Properties predicted by machine learning for real and hypothetical materials.

Calculations on Ti3Pd4In2 in C2/m with ML-r2SCAN meta-GGA yield an absorptive part of the interband relative permittivity at 5 eV of 9.3. With ML-r2SCAN meta-GGA, we obtain for AuBi3O6 in Pbca, No. 61 a volumetric mass density of 9.6 g cm⁻³. With ML-r2SCAN meta-GGA, we obtain for Li2HfSi3B2N8 in Pnnm, No. 58 an Eg (r2SCAN, no SOC) of 3.11 eV. With ML-r2SCAN meta-GGA, we obtain for La4Sn2AuIn in R-3m, No. 166 a C11 of 88 GPa. With ML-r²SCAN+rVV10, we obtain for Bi2Te3 in P21/m, No. 11 (for T = 300 K) a κ-weighted median phonon speed of 1.130 km s⁻¹. Calculations on Ca4SrLa3Te8 in R-3m, No. 166 with ML-r²SCAN+rVV10 yield an absorptive part of the interband relative permittivity at 2 eV of 0.84. Calculations on Na4Al3Re3S12I in P-43n, No. 218 (for T = 300 K) with ML-r2SCAN meta-GGA yield a thermal diffusivity due to phonons of 0.80 mm²/s. Calculations on Na3LiHf17N24 in P1, No. 1 with ML-r2SCAN meta-GGA yield a magnetization M of 0.000 μB/atom.